- tetragonal SnSb in I4mm: ML-r2SCAN meta-GGA electron-phonon resistivity at 300 K 10 uOhm cm
- cubic CaS4Bi in F-43m: ML-r2SCAN meta-GGA modulus of rigidity 8 GPa
- tetragonal PdSe in P42/m, Se interstitial (Se(i)): ML-r2SCAN with HSE06 band edges (remark: further charges may be stable) E(+1/0) - E_VBM 0.7 eV
- orthorhombic Rh9Pd3Al10Sc2 in Cmmm: ML-r2SCAN meta-GGA modulus of rigidity 86 GPa